Rb2Hg3Se3.96S0.04 (Ibam, no. 72) — ML-estimated band-gap energy: 2.22 eV

Cd0.2Pb0.8I2 — ML-estimated band-gap energy: 2.30 eV

Cu12P4S13 — ML-estimated band-gap energy: 1.92 eV

Ce(InSe2)3 — ML-estimated band-gap energy: 1.09 eV

CsTl2CdI3Cl2 — ML-estimated band-gap energy: 2.43 eV

Cs3Tb0.6Pr0.4Br6 — ML-estimated band-gap energy: 5.24 eV

Yb2In4Mo3O18 — ML-estimated band-gap energy: 3.61 eV

K0.8Tl0.2RuO4 — ML-estimated band-gap energy: 1.39 eV

Ba3FeSe4Cl — ML-estimated band-gap energy: 0.94 eV

Mn(TeO3)2 — ML-estimated band-gap energy: 3.05 eV

RbGdZnS3 — ML-estimated band-gap energy: 3.34 eV

CdCu2Si0.9Ge0.1S4 — ML-estimated band-gap energy: 2.13 eV